## Cu (Fm-3m), dilute Mn solute
ML-r²SCAN results
heat of solution from its element: 0.16 eV